Properties predicted by machine learning for known or invented materials

We ran ML-r²SCAN on rhombohedral Na₃PtCo₃O₈ (space group #166) and found that its mh is 5.9 mₑ.

We ran ML-r²SCAN+U on K3Fe5(AsO4)6 (space group C2/c) and found that its mh is 6.3 mₑ.

We ran ML-r²SCAN on rhombohedral CsBi(SeO₄)₂ (space group #148) and found that its mh is 7.3 mₑ.

We ran ML-r²SCAN on Ag2ScRuO5 (space group P21/c) and found that its mh is 3.6 mₑ.